Surrogate-model predictions

compound, method, work of separation per unit area [J/m^2]
BaNb7O9(001) grown on VRh3(100), surrogate r2SCAN+rVV10, 2.1
InAs(111)A grown on KSmS2(0001), surrogate r2SCAN+rVV10, 0.3